Surrogate-model predictions

Q: What does ML-estimated r²SCAN+rVV10 give for nickel ditelluride (0001) on SrAg$_5$(0001)?
A: The interface separation energy is 1.3 J/m^2.

Q: What does ML-estimated r²SCAN+rVV10 give for Cmcm CaAg(111) on Cmc21 MoP2(111)?
A: The interface separation energy is 2.07 J/m^2.

Q: What does ML-estimated r²SCAN+rVV10 give for potassium lutetium sulfide (0001) on praseodymium niobate (22-1)?
A: The interface separation energy is 0.28 J/m^2.

Q: What does ML-estimated r²SCAN+rVV10 give for Pd(111) on CaZrO3(001) (orthorhombic perovskite structure) (remark: this method failed a lab check: a work of adhesion's change between two substrates)?
A: The work of interfacial separation per unit area is 1.36 J/m^2.

Task: estimate the ML-estimated r²SCAN+rVV10 result for hexagonal carbon(0001) on hexagonal cobalt(10-10).
Answer: interface separation energy 0.45 J/m^2

Task: estimate the ML-estimated r²SCAN+rVV10 result for P-6m2 NbN(10-10) on Fm-3m ScSb(100).
Answer: interface separation energy 1.4 J/m^2

Task: estimate the ML-estimated r²SCAN+rVV10 result for P-62m TaN(11-20) on F-43m LuNiSb(100) (remark: this method failed a lab check: work of separation).
Answer: interface separation energy 2.52 J/m^2

Task: estimate the ML-estimated r²SCAN+rVV10 result for lead chlorofluoride (001) on orthorhombic strontium zirconate (010).
Answer: interface separation energy 0.72 J/m^2

Task: estimate the ML-estimated r²SCAN+rVV10 result for vanadium dihydride (110) on titanium(10-11).
Answer: interface separation energy 3.87 J/m^2

Q: What does ML-estimated r²SCAN+rVV10 give for VRh$_3$(100) on tantalum diboride (0001)?
A: The interface separation energy is 6.06 J/m^2.

Q: What does ML-estimated r²SCAN+rVV10 give for AlTi$_4$N$_3$(0001) on AgScSe$_2$(10-10) (remark: this method failed a lab check: work of separation)?
A: The interface separation energy is 2.9 J/m^2.

Task: estimate the ML-estimated r²SCAN+rVV10 result for SRO(010) on NbRh$_3$(100).
Answer: interface separation energy 4.36 J/m^2